Rough figures, taken from calculations and perturbed at random

Compound	Symmetry	Case	Method	Binding energy for all-neutral constituents [eV]
monoclinic HfO2	P21/c	nearest-neighbour pair of substitutional F on the O site and one H atom in an interstitial position	approximate HSE06	3.76